Provenance: each value below was estimated by a machine-learned model emulating the named method, and none was calculated or measured. Some random noise has been added.

In ML-predicted r2SCAN+rVV10, the separation energy per unit area (after relaxation, impurity kept on the side that minimizes the energy) associated with a film of gold(001) on diniobium carbide (01-12) (anti-CdI2 structure) with 0.43 ML of O at the interface (remark: this method has passed no lab check, and failed one on pairs that react) is 1.54 J/m^2.
In ML-predicted r2SCAN+rVV10, the relaxed separation work associated with an overlayer of bismuth(0001) on Al-terminated Nb2AlC(0001) (211 MAX structure) with 2.4 atoms of Cl per square nanometre at the buried interface (remark: this method has passed no lab check, and failed one on pairs that react) is about 0.7 J/m^2.
The relaxed separation work (lower of the values for leaving the impurity on the film or on the substrate) obtained with ML-predicted r²SCAN for titanium nitride (001) bonded to C-terminated ditungsten carbide (110) (ζ-Fe2N structure) with 5.0 atoms of N per square nanometre in between (remark: not checked against measurements) is 1.04 J/m^2.
The relaxed separation work (lower of the values for leaving the impurity on the film or on the substrate) obtained with ML-predicted r²SCAN for vanadium(110)/tellurium dioxide (101) (paratellurite structure) with 0.43 ML of B between film and substrate (remark: not checked against measurements) is about 2.7 J/m^2.
We report the ML-predicted r²SCAN impurity-modified work of separation for the interface between thallium(0001) and B-terminated tantalum diboride (0001) (aluminium diboride structure) containing 13.5 atoms/nm² of F (remark: not checked against measurements) as 0.03 J/m^2.
Density functional theory with ML-predicted r²SCAN puts the relaxed adhesion energy (work per area to split the interface, minimized over which surface keeps the impurity) for a film of tungsten(110) on yttrium orthosilicate (-111) (X2 oxyorthosilicate structure) with B impurities at 7.9e14 cm⁻² at the interface (remark: not checked against measurements) at 1.4 J/m^2.
Our ML-predicted r²SCAN estimate of the relaxed interfacial work of separation for an overlayer of antimony(0001) on lanthanum gallate (120) (orthorhombic perovskite structure) with 4.1 N atoms per square nanometre at the buried interface (remark: not checked against measurements) is 0.1 J/m^2.
ML-predicted r²SCAN predicts the relaxed work of adhesion for the CuAu(101)/tantalum carbide (001) (rock salt structure) boundary decorated with 1.4e15 atoms/cm² of Cr (remark: not checked against measurements) to be about 3.04 J/m^2.
Result for the molybdenum(110)/lithium fluoride (001) (rock salt structure) interface with 12.7 atoms/nm² of Cl (remark: not checked against measurements), ML-predicted r²SCAN level, work of separation after relaxation: about 0.2 J/m^2.
The relaxed adhesion energy (work per area to split the interface, minimized over which surface keeps the impurity) for the tin(100)/molybdenum monoboride (110) (α-MoB structure) stack with a sheet density of 2.7e14 O atoms per cm² between the layers (remark: this method has passed no lab check, and failed one on pairs that react), according to ML-predicted r2SCAN+rVV10, is 1.4 J/m^2.
This section concerns the silver(001)-on-ditungsten carbide (111) (ζ-Fe2N structure) interface carrying 8.2e14 atoms/cm² of Cl (remark: not checked against measurements), whose film-substrate work of separation (including relaxation, with the impurity remaining on the surface where it is more stable) in ML-predicted r²SCAN is 0.2 J/m^2.
Within ML-predicted r²SCAN, the relaxed work of separation for the indium(101)/tellurium dioxide (101) (paratellurite structure) junction incorporating B at a dose of 9.3e14 cm^-2 (remark: not checked against measurements) comes to 0.3 J/m^2.
